Rough figures, taken from calculations and perturbed at random.

For the hole barrier from the lower sheet into the upper of a vertical PdSe<sub>2</sub>/PtS<sub>2</sub> heterostructure of monolayers (remark: this method failed a lab check: barrier for holes), approximate r2SCAN+rVV10 with HSE06 band edges yields about -1.09 eV.
The approximate r2SCAN+rVV10 work of separation for SiO<sub>2</sub>(001) (P4<sub>1</sub>2<sub>1</sub>2) with a cubic YP(100) overlayer (remark: this method failed a lab check: work of separation) is about 0.93 J/m².
We report the approximate DFT-HSE06 conduction band offset (Si0.5Ge0.5 less Si) for the Si<sub>0.5</sub>Ge<sub>0.5</sub>-on-Si(110) heterojunction (remark: the alloy is an ordered stand-in) as -0.10 eV.
Approximate DFT-HSE06 predicts the segregation energy (from the interior of Si) for the Ge/Si(001) heterostructure with an interfacial Ge or Si atom replaced by Be (at a coverage of 1.69 × 10¹⁴ atoms cm⁻²) to be -1.1 eV.
Density functional theory with approximate DFT-HSE06 puts the top of the highest hop in which the guest moves for vacancy-mediated Cu diffusion on the Zn sublattice in zinc blende ZnSe (q = -2, unpaired electrons: 1) at about 1.0 eV.
In the case of C in place of Ge or Si at the interface of Si0.5Ge0.5 on Ge(001) (0.78×10¹⁴ per cm²) (remark: the alloy is an ordered stand-in), the segregation energy (from the interior of Si0.5Ge0.5) from approximate DFT-r2SCAN is 0.0 eV.
Going by approximate r2SCAN+rVV10, the work of separation for rhombohedral Sb<sub>2</sub>Te<sub>3</sub>(0001) with a cubic AlSb(111)B overlayer should be 0.4 J/m².
Modelling cubic SrN<sub>2</sub>O<sub>6</sub>(100) on a cubic CaO(100) substrate with approximate r2SCAN+rVV10 with HSE06 band edges, one finds that the conduction offset (film less substrate) is about -3.42 eV.
Within the approximate DFT-HSE06 approximation, the migration barrier (in all three dimensions) for P<sub>i</sub> diffusion in zinc blende gallium antimonide (q = +1) takes the value about 0.43 eV.
Next is Zn on Cu's site next to interstitial H in Cu2O (Pn-3m), where approximate DFT-r2SCAN puts the transition level above valence band (+2/+1) at about -0.60 eV.
